Surrogate-model predictions for real and hypothetical materials:

YbZr3Mn8NbGa4 [Amm2] by ML-DFT (r2SCAN) -> calculated density 7.32 g cm⁻³